Estimates, from a fitted model

ML-estimated band gap [electron volts]
NaAlS2O8 is 8.11
Pb$_{3}$I$_{0.05}$Br$_{1.95}$O$_{2}$ (Pnma) is 2.88
In$_{0.53}$Ga$_{0.37}$Al$_{0.1}$As$_{0.95}$N$_{0.05}$ is 0.85
Cs3YV2O8 (P21) is 3.62
Cs$_{0.7}$Rb$_{0.3}$I is 5.78
Te$_{6}$AsO$_{20}$ is 3.27
AgBi$_{2}$IO$_{3}$ is 2.12
In$_{0.8}$K$_{0.2}$TeI is 1.73
Sc$_{2}$PrV$_{3}$O$_{12}$ (P6$_{3}$/m) is 3.14
Ga3Se3.8S0.2 (I-43d) is 2.24
InBa$_{3}$O$_{4}$F is 4.11
Ga$_{1.7}$Cu$_{1.82}$S$_{1.18}$ is 1.50
Y$_{2}$Cd$_{0.6}$Hg$_{0.4}$S$_{4}$ is 2.14
PrCdClO2 is 3.72
CeTePbO7 is 2.67
RbBiS4O14 is 4.17
Zr2.9C0.1N4 is 1.87
ZnP0.5Sb0.5 is 0.80
CsCl0.92Br0.08 is 7.83
TbCu3Te2.97S0.03 is 0.38
Tl3Al0.92Ga0.08Se3 (P213) is 1.48
BSb0.95As0.05 is 1.42
AlB$_{3}$H$_{7}$S$_{2}$ is 5.48
yttrium oxyborate is 5.87
Cu$_{3}$MgO$_{4}$ is 1.26
In$_{0.3}$Ga$_{0.7}$As$_{0.74}$P$_{0.26}$ is 1.43
TaEuBa$_{2}$O$_{6}$ is 3.83
Sn$_{0.6}$Pt$_{0.4}$O$_{2}$ is 2.39
Hf$_{0.01}$Zr$_{0.99}$S$_{2}$ is 1.81
YbSi$_{2}$S$_{4}$ is 1.88
Bi$_{2}$O$_{0.2}$S$_{2.8}$ is 1.16
strontium magnesium tantalate is 4.49